Estimates, from a fitted model

Columns: ML-estimated volume per atom [Å³]; ML-estimated bulk modulus [GPa]; ML-estimated linear thermal expansion coefficient [10⁻⁶/K]
Fm-3m MoMn2H6: 7.7 83 17
AgGe5O3N3H5Cl: 14.5 26.2 17
Pb2BiAl3O8: 15.3 66 6.9
C0.97Ni0.03O2: 13.8 10.0 28
Hg2As2H4O9: 11.8 46.6 15
KO6Rb6Y: 22 36.6 24
Rb2Be3Mn2F12: 13.8 48.1 18
Nb2La2O7: 13.5 142 10
P2_1/c TaNaBr6: 31 10.8 33
BiPSe2S8: 26 16.6 19
Ag6YCe2Rb5Te10: 33 24.9 20
S2Ni12As7: 13.2 145 14
Aea2 Mg4Au: 21 52 22
AgTe6W6: 25 36.7 12
Zn2NiH6O6: 8.1 64 16
AgSmAs2H4CO7: 12.2 47.8 17
ScTbS3: 21 84 12
TeH4N2O6: 10.8 17.2 29
MnZr3: 20 104 9
Mn2LiNaSi4O12: 10.8 105 9
AgLuS: 19.7 88 14
C8H8Co2O4S: 10.9 16.7 24
CdLi2As4O12: 12.3 72 9
MgYb2Te4: 33 40.9 11